Estimates, from a fitted model

For each compound: ML-estimated compression modulus [GPa]; ML-estimated thermal expansion coefficient α [10⁻⁶/K]; ML-estimated volume per atom V₀ [Å³/atom]; ML-estimated formation enthalpy per atom [eV/atom]
ZnNaH₃ | 21.4, 33.3, 12.0, -0.17
Zr₃N₂ | 195, 7.2, 14.4, -1.63
NiSrGe₂O₆ [C2/c, #15] | 109, 10.4, 12.5, -2.16
AlH₁₂I₆N₃ | 11.1, 30.2, 19.1, -0.54
Hg₂Mn₃O₈ | 151, 7.4, 11.6, -1.46
ErKI₃Cl | 13.6, 28.4, 39, -1.82
ZnScGe [P-62m, #189] | 93, 14.6, 17.6, -0.66
BiPbO₂F | 53, 15.3, 17.2, -1.59
FI | 11.7, 42.1, 25, -0.87
ErLiS₂ | 53, 16.5, 20, -2.10
AlBaNbC | 69, 8.8, 21, -0.30
Yb2Ir2Se7 | 73, 10.8, 22, -1.01
GaZr₂C | 140, 7.9, 16.7, -0.86
Cd₂NaCl₂F₃ | 41.5, 23.8, 17.5, -2.14
Be₂GeS₄ | 71, 8.5, 17.7, -0.89
ErSbP₁₂ | 42.8, 9.1, 21, -0.27
Pr3Zn3Sb5 | 60, 14.2, 26, -0.81
LaSb₃Se₉ | 33.4, 16.4, 27, -0.56
VCo [Im-3m] | 197, 9.8, 12.3, -0.18
NiFeAl | 138, 12.9, 12.4, -0.38
SnMg₂Se₄ | 42.9, 12.2, 25, -1.01
SnSc | 71, 13.5, 23, -0.75
Mn₀.₇Fe₀.₃CoGe | 142, 13.4, 12.6, -0.24
LuB₆ | 174, 5.8, 9.5, -0.41